The following values are all machine-learning estimates of the named functional's results, rather than calculations or measurements. Some random noise has been added.

Using estimated hybrid DFT (HSE06), we find that the binding energy (positive if they attract) (between neutral defects) for a pair made of Ag incorporated on the Si sublattice and Al incorporated on the Ge sublattice in zinc-blende SiGe (ordered alloy) is about 0.4 eV.
What does estimated DFT (r2SCAN) give for the relaxed work of separation of the Ag (111)/β-YF3-structured YF₃ (111) stack with zirconium at 1/2 monolayer coverage between the layers (remark: not checked against measurements)? 1.3 J/m2.
Method: estimated hybrid DFT (HSE06); property: binding energy for neutral defects (> 0 is attractive); structure: the complex formed by Nb on the Hf site and As on the O site in m-hafnium dioxide; value: about 3.27 eV.
Modelling one titanium atom in an interstitial position at the interface between TaCr₂ and Si (111) (remark: an idealized interface) with estimated DFT (r2SCAN), one finds that the segregation energy (minimum dopant energy over interface sites minus its energy within the semiconductor) is -2.34 eV.
For the Zr(Ge)-Nb(i) complex in Ge, the binding energy (isolated defects minus complex) for neutral pair from neutral constituents expected from estimated hybrid DFT (HSE06) is 1.4 eV.
Estimated r2SCAN+rVV10 | an overlayer of Cu (111) on Sr-terminated orthorhombic perovskite-structured SrZrO₃ (101) with an amount of silicon equivalent to 1/2 ML at the buried interface (remark: this method failed a lab check: a work of adhesion's change between two substrates) | separation energy per unit area (after relaxation, impurity kept on the side that minimizes the energy) | 1.0 J/m2
The pairing energy (neutral pair from neutral constituents, energy released on pairing) for W on Si's site next to interstitial Mn in zinc-blende SiGe (F-43m, an ordered alloy), according to estimated hybrid DFT (HSE06), is about 2.4 eV.
The estimated hybrid DFT (HSE06) result for the total binding energy (neutral cluster relative to all its separate neutral parts, positive if bound) of a cluster of two C and two Bi substituted next to a vacancy in diamond cubic elemental silicon (Fd-3m) is 5.2 eV.
Next is tin occupying one Si site at the junction of Mo (bcc) and SiGe (100) (remark: an idealized interface), where estimated DFT (r2SCAN) puts the segregation energy (minimum dopant energy over interface sites minus its energy within the semiconductor) at -0.01 eV.
For a P-on-Si substitution adjacent to a Be-on-Ge substitution (P<sub>Si</sub>–Be<sub>Ge</sub>) in zincblende SiGe (long-range-ordered alloy), the E<sub>bind</sub> (neutral defects, > 0 is attractive) expected from estimated hybrid DFT (HSE06) is 1.7 eV.
Using estimated hybrid DFT (HSE06), we find that the Eb for neutral pair from neutral constituents (> 0 is attractive) for F on the O site adjacent to Ta at an interstitial site in monoclinic gallia is -0.8 eV.
